Estimates, from a fitted model

Columns: ML-estimated fundamental band gap [eV]; ML-estimated temperature of fusion [K]; ML-estimated formation energy [eV/at.]
Fe<sub>0.85</sub>TeRu<sub>0.15</sub> is 0.35 1201 -0.16
KTi2SbO6 is 3.17 1363 -2.69
Pr3Gd2Ge3S8Br3 is 2.19 1318 -1.73
Ca<sub>6</sub>Ni<sub>11</sub>F<sub>34</sub> is 5.90 1485 -2.94
Ba<sub>3</sub>Er<sub>2</sub>Sb<sub>4</sub>S<sub>16</sub> is 2.09 1151 -1.18
CsK1.6Na0.4Sb is 0.96 859 -0.55
GaC<sub>3</sub>SNCl<sub>5</sub>O is 4.02 374 -0.57
YSeCl<sub>0.92</sub>F<sub>0.08</sub> is 2.92 1489 -2.40
trigonal Tl<sub>1.75</sub>Li<sub>0.25</sub>SnAs<sub>2</sub>Se<sub>6</sub> (#147) is 1.19 671 -0.32
NaVGeO<sub>4</sub> is 2.10 1584 -2.28
NiCr2S0.72O3.28 is 1.86 1843 -1.84
SnH5CI2.6Br0.4N2 is 1.66 533 -0.31
YTlS<sub>2</sub> is 2.08 1578 -1.69
CsPbBr<sub>2.1</sub>I<sub>0.9</sub> is 2.20 786 -1.31
TlCd4In5Se12 is 1.69 1115 -0.65
Cd<sub>3</sub>Zn<sub>2</sub>P<sub>6</sub>Ge<sub>2</sub> is 1.31 1088 -0.22